La2GeAu (P21/m) by ML-r²SCAN → predicted fundamental gap including spin–orbit effects 0.00 eV